CaCu5 (Cmmm); ML-r2SCAN; reflectivity (650 nm) 71.8 %
MgGa2Bi2 (P4/mbm); ML-r2SCAN; reflectivity (650 nm) 75.0 %
Y3Pd8Ag (R3m); ML-r2SCAN; reflectivity (650 nm) 55.7 %
La6CoNiAg2 (Cmcm); ML-r2SCAN; reflectivity (650 nm) 60.4 %
YIn6Fe13Co28Ir7 (R3m); ML-r2SCAN; reflectivity (650 nm) 59.5 %
Ca6MgPd5 (Cmmm); ML-r2SCAN; reflectivity (650 nm) 75.8 %
Mg3Zn4Cu12Ag8 (P-3m1); ML-r2SCAN; reflectivity (650 nm) 92.5 %
La2Mn9Ge4IrRh2 (P4/nmm); ML-r2SCAN; reflectivity (650 nm) 51.1 %